Estimated by a model fitted to DFT

Q: What does ML-predicted HSE06 give for the C_Hf-Lu_Hf complex in baddeleyite-type HfO2 (remark: shallow levels aren't counted)?
A: The thermodynamic +1/0 level above the valence band is 0.71 eV.